* Pt6Sn5N2 in P-62m: ML-PBEsol + spin-orbit coupling room-temperature resistivity 33.0 uOhm cm
* DyYSb2 in R-3m: ML-r2SCAN room-temperature resistivity 23.0 uOhm cm
* LaPd3S2O2 in R-3: ML-r2SCAN room-temperature resistivity 98 uOhm cm
* CrN in Pm-3m: ML-r2SCAN room-temperature resistivity 30.9 uOhm cm
* TmCoCuBi in Fm-3m: ML-r2SCAN room-temperature resistivity 39.9 uOhm cm
* Zr24Mo4C2N9 in C2/m: ML-r2SCAN room-temperature resistivity 96 uOhm cm
* Y3Hf4Pt3C9 in Amm2: ML-PBEsol room-temperature resistivity 60 uOhm cm
* FeIr in Cmcm: ML-r2SCAN room-temperature resistivity 30.8 uOhm cm
* Pt2B in I4/mcm: ML-PBEsol room-temperature resistivity 9.5 uOhm cm
* Ag4Au2In in C2/m: ML-r2SCAN room-temperature resistivity 6.5 uOhm cm
* CaRuSi in P4/nmm: ML-r2SCAN room-temperature resistivity 39.2 uOhm cm
* AuBe2 in Fd-3m: ML-r2SCAN room-temperature resistivity 9.4 uOhm cm
* Be18VFe3Ni3 in P-3m1: ML-PBEsol + spin-orbit coupling room-temperature resistivity 37.5 uOhm cm
* Al3MgO in Pm-3m: ML-r2SCAN room-temperature resistivity 13.8 uOhm cm
* Sr2CaSn2N2 in P21/m: ML-r2SCAN room-temperature resistivity 36.5 uOhm cm
* Mg2Ni2Cu in P4/mbm: ML-PBEsol + spin-orbit coupling room-temperature resistivity 8.6 uOhm cm
* RhCuAl2 in Cmme: ML-PBEsol room-temperature resistivity 18.0 uOhm cm
* SiTa3S6 in P63/mcm: ML-PBEsol + spin-orbit coupling room-temperature resistivity 68 uOhm cm
* InBi3 in R-3m: ML-PBEsol room-temperature resistivity 40.0 uOhm cm
* Ta3SnC in Cmcm: ML-PBEsol room-temperature resistivity 47 uOhm cm
* Zr2Ni2In in Cmmm: ML-r2SCAN room-temperature resistivity 29.3 uOhm cm
* MgZr6ScRu8 in Pnnm: ML-r2SCAN room-temperature resistivity 5.5 uOhm cm
* Hf7Zr8TiN12 in C2/m: ML-r2SCAN room-temperature resistivity 37.6 uOhm cm
* HfTi2 in Fd-3m: ML-PBEsol + spin-orbit coupling room-temperature resistivity 92 uOhm cm